# Neural-network predictions for possibly hypothetical materials (not simulated directly)

[ML-HSE] RbGd(SO4)2·H2O [P21/c, No. 14]: estimated band gap = 7.37 eV